crystal, symmetry, method, result
Mg₂Ru₃P, "R-3m, no. 166", ML-r²SCAN, bulk modulus 169 GPa
BiVO4, I41/a, ML-r²SCAN, static dielectric constant 66